Crystal	Space group	Case	Theory	Remark	Result
orthorhombic La₃NbO₇	#20	-	ML-r2SCAN meta-GGA	-	isotope-pure κph at room temperature, averaged over directions (BTE, r2SCAN) 2.13 W/m-K
monoclinic ScGaS₃	#5	temp. 300 K	ML-r2SCAN+rVV10	-	isotopically pure lattice thermal conductivity 5.9 W/m-K
Sr5Si3 on InAlAs2(110)	-	-	ML-r2SCAN with HSE06 band edges	this method failed a lab check	n-type Schottky barrier height 0.47 eV
bilayer GeS	-	-	ML-r2SCAN+rVV10	this method failed a lab check	work of adhesion 0.461 J/m^2